Estimates for ideal, clean interfaces

Crystal; Method; W_sep [J/m^2]
Cmcm ZrGe2(021) on I4/mmm TaNi2(110); estimated r2SCAN+rVV10; 3.2